Estimated by a model fitted to DFT

ML-predicted HSE06 run on hafnon, HfSiO4, first-neighbour pair formed by Mg substituting for Hf and the Sr_Si substitutional defect finished: energy lowering upon pairing, Mg_Hf(-2) + Sr_Si(+1) → Mg_Hf–Sr_Si(-1) = 1.99 eV